Estimates for ideal, clean interfaces

Compound & Theory & Remark & Result \\
\hline
Fd-3m bismuth iridate (110)/Pm-3m TbHg(110) stack & estimated r²SCAN+rVV10 & - & work of separation (WoS) 4.12 J/m2 \\
R-3m arsenic(0001)/I4/mmm NbPd3(101) stack & estimated r²SCAN+rVV10 & - & work of separation (WoS) 2.98 J/m2 \\
Fm-3m Co2MnGe(111) on I-42d ZnGeAs2(110) & estimated r²SCAN+rVV10 & this method failed a lab check: work of separation & work of separation (WoS) 2.63 J/m2 \\
P-3m1 praseodymium oxysulfide (0001)/C2/m alumina(100) stack & estimated r²SCAN+rVV10 & - & work of separation (WoS) 0.79 J/m2 \\
P6/mmm SrPd5(10-10)/Fm-3m thorium monoselenide (100) stack & estimated r²SCAN+rVV10 & - & work of separation (WoS) 3.23 J/m2 \\
Im-3m niobium(111)/Pm-3m LuPd(111) stack & estimated r²SCAN+rVV10 & - & work of separation (WoS) 3.78 J/m2 \\
Im-3m iron(110)/Ia-3 scandium oxide (110) stack & estimated r²SCAN+rVV10 & this method failed a lab check: work of separation & work of separation (WoS) 1.26 J/m2 \\
film of cerium(111) on hafnium germanate (112) & estimated r²SCAN+rVV10 & this method failed a lab check: a work of adhesion's change between two substrates & interfacial cleavage energy 3 J/m2 \\
Ti(0001) on TiO2(110) (rutile structure) & estimated r²SCAN+rVV10 & this method failed a lab check: a work of adhesion's change between two substrates & interfacial cleavage energy 3.76 J/m2 \\
Pnma nickel germanide (101)/Cmcm scandium monosilicide (010) stack & estimated r²SCAN+rVV10 & - & work of separation (WoS) 2.75 J/m2 \\
C2/c Ba2ZnO3(001) on P-4m2 Ga2AsP(001) [zincblende (100)] & estimated r²SCAN+rVV10 & - & work of separation (WoS) 1.06 J/m2 \\
film of lanthanum(001) on sodium tantalate (001) & estimated r²SCAN+rVV10 & this method failed a lab check: a work of adhesion's change between two substrates & interfacial cleavage energy 1.4 J/m2 \\
Pm-3m TiTc(110)/Pm-3n Nb3Pt(110) stack & estimated r²SCAN+rVV10 & - & work of separation (WoS) 4.68 J/m2 \\
R-3m diyttrium carbide (0001)/Cmcm BaPd(111) stack & estimated r²SCAN+rVV10 & - & work of separation (WoS) 1.62 J/m2 \\
Pnma Sr2Sn(100)/P-31m calcium metaantimonate (10-12) stack & estimated r²SCAN+rVV10 & - & work of separation (WoS) 2.57 J/m2 \\
Pa-3 magnesium ditelluride (110)/Pm-3m barium stannate (110) stack & estimated r²SCAN+rVV10 & - & work of separation (WoS) 1.07 J/m2 \\
P63/mcm Zr5Si3(10-10)/Fd-3m LaPt2(110) stack & estimated r²SCAN+rVV10 & - & work of separation (WoS) 3.99 J/m2 \\
P-62m CaAgAs(10-10)/Pnma tin selenide (100) stack & estimated r²SCAN+rVV10 & - & work of separation (WoS) 0.96 J/m2 \\
P63/mmc VP(10-10) on P63/mmc Zn(0001) & estimated r²SCAN+rVV10 & - & work of separation (WoS) 1.39 J/m2 \\
P63mc CdSe(10-10) on I41/a CaMoO4(112) & estimated r²SCAN+rVV10 & - & work of separation (WoS) 0.61 J/m2 \\
Ta(110) on MgTiO3(0001) (ilmenite structure) & estimated r²SCAN+rVV10 & this method failed a lab check: a work of adhesion's change between two substrates & interfacial cleavage energy 1.85 J/m2 \\
P63/mmc Ru2B3(10-10)/I-42d magnesium silicon arsenide (101) stack & estimated r²SCAN+rVV10 & this method failed a lab check: work of separation & work of separation (WoS) 2.01 J/m2 \\
film of platinum(001) on YLF(101) & estimated r²SCAN+rVV10 & this method failed a lab check: a work of adhesion's change between two substrates & interfacial cleavage energy 0.54 J/m2 \\
I4/mmm WSi2(001) on Cmcm CaTi2O4(001) & estimated r²SCAN+rVV10 & - & work of separation (WoS) 2.17 J/m2 \\